crystal; symmetry; theory; remark; result
Sr₅WI₄N₈; Pca2₁, orthorhombic; ML-r²SCAN; -; predicted bandgap energy 3.05 eV
CoSi2 on β-Ga2O3(-201); -; ML-r2SCAN with HSE06 band edges; this method failed a lab check; φBn -0.11 eV
Mg₃BeAl₄Si₄C₉; Cmcm, orthorhombic; ML-LDA; -; G 129 GPa
HfMoTc₂(100) slab; Fm3̄m, cubic; ML-r²SCAN; -; work function 3.52 eV